Estimates, from a fitted model

# ML-estimated refractive index n; ML-estimated bulk modulus K [GPa]; ML-estimated heat of formation [eV/atom]
MnH4NBr3: 1.8 16.8 -0.77
Rb9Cs2Gd2Ta3S16: 2.0 22.8 -1.59
SiCl3: 1.6 7.1 -1.32
Li3GdS3: 2.3 49.2 -1.83
zirconium silver sulfide (ZrAg2S3): 3.1 55 -0.94
Ga2Co3Si3O12: 1.9 179 -2.38
rubidium gallium nickel sulfide (Rb3Ga3NiS7): 2.1 27.9 -1.13
BaSr(CO3)2: 1.6 54 -2.53
Mg0.056Hf0.0538Ge0.0022Al0.888N: 2.2 193 -1.62
IrP2O7 (space group Pa-3): 1.7 71 -1.88
Tl3InSe3: 3.3 20.1 -0.46
KAlH2CO5: 1.5 41.4 -2.06
SrH4SO6: 1.5 40.8 -1.75
Al2GeO4.09F1.91H0.09: 1.6 145 -3.12
K2Mg1.4Ni0.6Cr3O12: 1.9 39.6 -2.03
Cs3N3.68O0.32H12F3: 1.5 14.3 -1.03
NaNiPO4: 1.7 79 -2.23
Na2InSi4HO11: 1.6 61 -2.68
Ti3Y4O9F6: 1.9 125 -3.83
P2SrSe6: 2.5 25.8 -0.66
La4Ge2Se3O7: 2.3 97 -2.84
Eu2Ta2I2O7: 2.2 70 -2.94
HTb(SO4)2: 1.6 62 -2.12
potassium strontium lanthanum oxide (KSr4La3O9): 1.9 86 -3.22